Machine-learning estimates, not calculations

surrogate HSE06 predicts that a vacancy of Zn next to interstitial Li in zinc-blende ZnS has a binding energy of the complex formed via v_Zn(-2) + Li_i(+1) → v_Zn–Li_i(-1) of 1.93 eV.

ML-HSE06 gives Ga on O's site next to Nb on Ge's site in argutite (GeO2) (remark: shallow levels aren't counted) a ε(+2/+1) referenced to the valence band edge of 1.89 eV.

ML-HSE06 predicts that N at an interstitial site next to one B atom in place of a host C atom in 4H-SiC in P63mc has a reaction energy gain for B_C(-1) + N_i(-1) → B_C–N_i(-2) of -0.34 eV.

ML-HSE06 predicts that Ti substituting for O beside substitutional Ag on the Ti sublattice in anatase TiO2 (remark: shallow levels aren't counted) has an energy of the +1/-1 transition above the valence band top of 3.39 eV.

ML-predicted HSE06 gives one In atom in place of a host Ga atom immediately neighbouring a single Ba atom replacing Ga in β-Ga2O3 an energy lowering upon pairing, Ba_Ga(0) + In_Ga(0) → Ba_Ga–In_Ga(0) of 0.06 eV.

ML-estimated HSE06 predicts that Sn on Ga's site next to interstitial K in wurtzite GaN (remark: shallow levels aren't counted) has a transition level below conduction band (+2/0) of 0.11 eV.

ML-HSE06 gives one Pd atom in place of a host Si atom and an interstitial Li atom side by side in diamond cubic Si in Fd-3m (remark: shallow levels aren't counted) a position of the 0/-1 level above the VBM of 0.92 eV.

estimated r2SCAN predicts that Fe(i) carrying total charge 0 in Al2O3 (θ-phase) has a migration energy of 0.28 eV.

surrogate HSE06 predicts that a complex of one S atom in place of a host O atom and a single Cu atom replacing In at nearest-neighbour separation in bixbyite In2O3 in Ia-3 (remark: shallow levels aren't counted) has a ε(+4/+2) referenced to the valence band edge of 1.17 eV.

surrogate HSE06 predicts that the nearest-neighbour configuration of the Ni_i defect and an interstitial Ni atom in 2H-WS2 in P63/mmc has an energy released by the reaction Ni_i(0) + Ni_i(0) → Ni_i–Ni_i(0) of 0.18 eV.

ML-estimated HSE06 predicts that As on O's site next to In on Hf's site in monoclinic HfO2 has an equilibrium binding energy at the host's own trapped hole's level of 1.38 eV.

ML-estimated HSE06 predicts that Be occupying one Hf site with a single Y atom replacing Zr as its nearest neighbour in HfZrO4 in Pc (an ordered alloy) (remark: shallow levels aren't counted) has a thermodynamic charge transition level (+1/0) from the valence band of 0.81 eV.

ML-estimated HSE06 predicts that the nearest-neighbour configuration of I on the C sublattice and interstitial Cl in cubic diamond (C) (remark: shallow levels aren't counted) has a +1/0 level relative to the VBM of 3.09 eV.